Estimates for ideal, clean interfaces

Crystal; Method; Remark; Result
P63mc CdS(11-20) on Fm-3m PbF2(110); ML-predicted r2SCAN+rVV10; -; work of interfacial separation 0.37 J m-2
Fm-3m DyH2(111) on Cc Ga2S3(010); ML-predicted r2SCAN+rVV10; this method failed a lab check: work of separation; work of interfacial separation 1.11 J m-2
ThNi2(10-10) grown on molybdenum diphosphide (021); ML-predicted r2SCAN+rVV10; -; work of interfacial separation 3.96 J m-2
molybdenum monoboride (001) grown on Ga3PO7(11-20); ML-predicted r2SCAN+rVV10; this method failed a lab check: work of separation; work of interfacial separation 2.23 J m-2
silver(111) grown on lithium chloride (100); ML-predicted r2SCAN+rVV10; this method failed a lab check: work of separation; work of interfacial separation 0.38 J m-2
TbMg(110) grown on scandium monosilicide (010); ML-predicted r2SCAN+rVV10; -; work of interfacial separation 1.88 J m-2
barium hexafluorotitanate (01-12) grown on TmNiSb(110); ML-predicted r2SCAN+rVV10; -; work of interfacial separation 0.98 J m-2
P4/mmm SrNb4O6(001) on Cmcm TaB(010); ML-predicted r2SCAN+rVV10; -; work of interfacial separation 2.24 J m-2
lead(001)/calcium titanate (100); ML-predicted r2SCAN+rVV10; this method failed a lab check: a work of adhesion's change between two substrates; work of separation (WoS) 0.41 J m-2
niobium diboride (0001) grown on YGa2(0001); ML-predicted r2SCAN+rVV10; -; work of interfacial separation 3.83 J m-2
ScRh3(110) grown on potassium oxide (110); ML-predicted r2SCAN+rVV10; this method failed a lab check: work of separation; work of interfacial separation 1.34 J m-2
trinickel phosphide (110) grown on sodium phosphide (0001); ML-predicted r2SCAN+rVV10; this method failed a lab check: work of separation; work of interfacial separation 0.99 J m-2